| formula | space group | method | remark | predicted least direct gap slope with log volume [eV] |
|---|---|---|---|---|
| ReLaCs2N4 | Pmn2_1, no. 31 | ML-r2SCAN | - | -1.3 |
| Zr2HfBa3N6 | I4/mmm, no. 139 | ML-r2SCAN | - | 0.9 |
| C7H7Cl2CuNO | P-1, no. 2 | ML-r2SCAN+rVV10 | - | 0.3 |
| Tb5O4F7 | Aem2, no. 39 | ML-r2SCAN | 4f levels left out | -2.6 |
| MgXe2F16Bi2 | Pbam, no. 55 | ML-r2SCAN+rVV10 | - | 1.1 |
| La2CoYO6 | P21/c | ML-r2SCAN+U | - | -2.6 |
| K5Ti9Al2Ga6Sb3O40 | P-1 | ML-r2SCAN | - | -2.0 |
| Y2O4 | Fmm2, no. 42 | ML-r2SCAN | - | -1.8 |
| BiTeH | P6_3mc, no. 186 | ML-r2SCAN+rVV10 | - | 1.8 |
| Ga2GeS | I-42d, no. 122 | ML-r2SCAN+rVV10 | - | -6.7 |
| K5IO6 | R-3c, no. 167 | ML-r2SCAN | - | -3.6 |
| CoGeSbO6 | P4_2nm, no. 102 | ML-r2SCAN+U | - | -3.3 |
| Nb3Sb(PO4)6 | P1 | ML-r2SCAN | - | 0.6 |
| DyOI | Pmmn, no. 59 | ML-r2SCAN+rVV10 | 4f levels left out | 0.6 |
| AlInAs2S6 | C2221 | ML-r2SCAN+rVV10 | - | 0.8 |
| Dy5Lu11O24 | C2, no. 5 | ML-r2SCAN | 4f levels left out | -2.8 |
| TiBF5 | R3m, no. 160 | ML-r2SCAN+U | - | -0.2 |
| ZnH6Ru2Pt2F6 | Cm, no. 8 | ML-r2SCAN+U | - | 0.2 |
| ordered K0.75Na0.25Ta0.25Nb0.75O4 | P-1, no. 2 | ML-r2SCAN | - | -0.8 |
| ordered Hf0.5Ti0.5V2CuO8 | I-4m2, no. 119 | ML-r2SCAN+U | - | 1.2 |
| ZnLa4O9 | P2/c, no. 13 | ML-r2SCAN | - | 0.8 |
| SbRuO4 | C2/m, no. 12 | ML-r2SCAN+U+rVV10 | - | 0.3 |
| SnZnAsP | Cc, no. 9 | ML-r2SCAN | - | -5.6 |
| In2CaS4 | Cccm, no. 66 | ML-r2SCAN | - | -0.9 |